However they are worded, all statements below give machine-learned estimates of the named method's results, not calculations or measurements. Some random noise has been added.

The relaxed work of separation that ML-DFT (r2SCAN) assigns to Ba (110) bonded to β-NaFeO2-type MgSiN2 (100) with 8.3e14 hydrogen atoms per square centimetre in between (remark: not checked against measurements) is about 1.3 J/m².
For an interface holding nitrogen at an areal density of 3.3 nm^-2 between TiN (001) and Mo-terminated CuAl2-type Mo2B (001) (remark: not checked against measurements), the relaxed work of separation (cost per unit area of detaching the film, with the impurity on the more favourable face) expected from ML-DFT (r2SCAN) is 1.0 J/m².
The entry for Au on Mo's site next to Zn on Mo's site in 2H-MoS2 (P63/mmc) records the ML-hybrid DFT (HSE06) pair binding energy (positive means attraction) for neutral pair from neutral constituents as 0.6 eV.
The ML-DFT (r2SCAN) segregation energy (minimum dopant energy over interface sites minus its energy within the semiconductor) for magnesium substituting for Si where Y2In (relaxed from COD 1539401) meets Si (111) (remark: an idealized interface) is -2.9 eV.
Question: For Ca on Hf's site next to S on O's site in monoclinic HfO2 (P21/c), what is the pairing energy (neutral pair from neutral constituents, > 0 is attractive) in ML-hybrid DFT (HSE06)? Answer: about 0.9 eV.
The ML-hybrid DFT (HSE06) total neutral-cluster binding energy for a vacancy with one S and two N on neighbouring lattice sites in Si-I is about 7.56 eV.
The predicted relaxed work of separation for an overlayer of In (101) on tungsten carbide-type MoC (10-11) with 1.8 atoms of boron per square nanometre at the buried interface (remark: not checked against measurements), using ML-DFT (r2SCAN), is 1.7 J/m².
The table lists the ML-hybrid DFT (HSE06) binding energy (positive if they attract) (between neutral defects) for a defect pair of a B atom occupying a Si lattice site and a B atom occupying a Ge lattice site (BSi–BGe) in zinc-blende SiGe (F-43m, #216, ordered alloy) as -0.6 eV.
In the case of Be on Ga's site next to Br on As's site in cubic GaAs, the complex binding energy (positive means attraction) for neutral pair from neutral constituents from ML-hybrid DFT (HSE06) is 1.73 eV.
Our ML-DFT (r2SCAN) estimate of the solute segregation energy (energy with the dopant at its preferred interface site less that with it in the semiconductor) for the NbSi2/SiGe (110) interface with the nitrogen-on-Si substitution (remark: an idealized interface) is -3.04 eV.
The table lists the ML-hybrid DFT (HSE06) binding energy (positive if they attract) (between neutral defects) for a vacancy–B defect pair (Va(Se)–Bᵢ) in 2H-tungsten(IV) selenide (#194) as about 2.9 eV.
Density functional theory with ML-DFT (r2SCAN) puts the relaxed adhesion energy (work per area to split the interface, minimized over which surface keeps the impurity) for Os (0001) in contact with fluorite-type PbF2 (110) across an interface containing 11.2 atoms/nm² of oxygen (remark: not checked against measurements) at about 0.1 J/m².
Using ML-hybrid DFT (HSE06), we find that the total binding energy (energy released on assembling the neutral cluster from isolated neutral defects) for a dopant-vacancy complex of composition In2SnV in α-germanium is about 2.5 eV.
